LiCr2PaO8(0 0 1) surface (I-4m2) / an ML model of the study of adsorption in HSE06 (starting from r²SCAN's structures) / adsorption energy of CO by HSE06: -0.1 eV
sodium orthotitanate (P-1) / ML-HSE / static permittivity: 6.4
Mn4ScN5 (P-4) / ML-r²SCAN / shear modulus: 53 GPa
La3VO7(1 0 1) surface (Cmcm), from the bulk band edges / ML-r²SCAN / ionization energy: 5.8 eV
LaNi2IrO6 (R3) / ML-HSE / estimated band gap: 1.1 eV
cubic SrF2(110) covered by zinc-blende BeTe(110) / ML-r²SCAN+rVV10 (remark: this method failed a lab check) / work of separation: 0.8 J/m²
P42/mnm MgSb2O6(100) on R-3m TlBiS2(10-11) / ML-r²SCAN+rVV10 with HSE06 band edges / valence offset (film less substrate): -3.3 eV
amorphous As13Ge6Se81 / ML-r²SCAN with HSE06's shift (remark: a learned potential made the glass; this method failed a lab check) / estimated Tauc gap: 1.6 eV